Neural-network predictions.

[ML-r2SCAN meta-GGA] SrCaAgF5 in Pna21, Sr–Ag antisite pair, charge: 0: formation energy of a pair of neighbouring anti-site defects = 0.60 eV